ML estimates for materials that may not exist (not simulated directly).

Calculations on C12H13CdCl2N5 (P-1, no. 2) with ML-r²SCAN+rVV10 yield a valence-band hole effective mass of 7 m_e. Calculations on Ag2NiP2O7 (Pca2_1, no. 29) with ML-r2SCAN yield a valence-band hole effective mass of 7 m_e. Calculations on colquiriite-type LiCaGaF6 with ML-r2SCAN yield a valence-band hole effective mass of 22 m_e. With ML-r²SCAN+rVV10, we obtain for C13H10Cl2O3Se (P-1, no. 2) a valence-band hole effective mass of 7 m_e. With ML-r²SCAN+rVV10, we obtain for NaTlZn4HgTe7 (P-1, no. 2) a valence-band hole effective mass of 0.6 m_e. With ML-r2SCAN, we obtain for Ca4Lu6O12(SO4) (I-4, no. 82) a valence-band hole effective mass of 6 m_e. Calculations on LaPaO4 (P4/mmm, no. 123) with ML-r2SCAN yield a valence-band hole effective mass of 1.3 m_e. With ML-r²SCAN+U, we obtain for MnCoH16C8O14 (P-1, no. 2) a valence-band hole effective mass of 11 m_e. With ML-r2SCAN, we obtain for K6O(AsO4)Cl (F-43m, no. 216) a valence-band hole effective mass of 24 m_e. Calculations on Ra2GdTaO6 (Fm-3m, no. 225) with ML-r2SCAN yield a valence-band hole effective mass of 2.2 m_e. Calculations on Ca3Dy2Cu3Te8O24 (P-1, no. 2) with ML-r²SCAN+U yield a valence-band hole effective mass of 18 m_e. Calculations on RbTeF5 (Pnma, no. 62) with ML-r2SCAN yield a valence-band hole effective mass of 9 m_e. With ML-r²SCAN+U, we obtain for LiMn2AsO6 (R3) a valence-band hole effective mass of 2.6 m_e. With ML-r²SCAN+U, we obtain for ScGaO4 (C2/c, no. 15) a valence-band hole effective mass of 2.5 m_e. With ML-r²SCAN+rVV10, we obtain for CaMgAsBr (R-3m) a valence-band hole effective mass of 1.2 m_e. Calculations on Mg2CdSe3 (C2/c, no. 15) with ML-r²SCAN+rVV10 yield a valence-band hole effective mass of 0.7 m_e. With ML-r²SCAN+rVV10, we obtain for ScPS3 (Pnma, no. 62) a valence-band hole effective mass of 1.5 m_e. With ML-r2SCAN, we obtain for Eu3SbO7 (Cmcm) a valence-band hole effective mass of 4 m_e. Calculations on RbTl2PS4 (I-4, no. 82) with ML-r²SCAN+rVV10 yield a valence-band hole effective mass of 1.0 m_e. Calculations on CsAlP2S7 (C2) with ML-r2SCAN yield a valence-band hole effective mass of 2.5 m_e. Calculations on BeCl2·4H2O (P2_1/c, no. 14) with ML-r²SCAN+rVV10 yield a valence-band hole effective mass of 9 m_e. Calculations on ammonium bromide (P4/nmm, no. 129) with ML-r²SCAN+rVV10 yield a valence-band hole effective mass of 2.3 m_e. With ML-r²SCAN+rVV10, we obtain for GeTeS3 (Cm, no. 8) a valence-band hole effective mass of 0.9 m_e. Calculations on Y3MgInS7 (P6_3, no. 173) with ML-r2SCAN yield a valence-band hole effective mass of 1.3 m_e. Calculations on NiSc7Br12 (R-3, no. 148) with ML-r²SCAN+rVV10 yield a valence-band hole effective mass of 5 m_e. Calculations on Rb2Pt3USe6 (P3m1) with ML-r²SCAN+rVV10 yield a valence-band hole effective mass of 4 m_e. With ML-r²SCAN+rVV10, we obtain for Fr2GePt2I6Br4 (P3, no. 143) a valence-band hole effective mass of 3.2 m_e. Calculations on Er3B5O12 (Pmna, no. 53) with ML-r²SCAN, averaged at 300 K, over all directions yield a direction-averaged hole mass of 7 m_e. Calculations on La2CdPdO6 (P2_1/c, no. 14) with ML-r²SCAN, averaged at 300 K, over all directions yield a direction-averaged hole mass of 2.3 m_e. With ML-r²SCAN+rVV10, we obtain for Si6Te11H15Se2ClO9 (Cm, no. 8) a valence-band hole effective mass of 1.2 m_e. Calculations on InGa2Te9As3 (P2/m) with ML-r²SCAN+rVV10, without spin-orbit coupling, averaged at 300 K, over all directions yield a direction-averaged hole mass of 0.6 m_e. With ML-r2SCAN, we obtain for EuLu2Ta2O8 (P21/c) a valence-band hole effective mass of 26 m_e.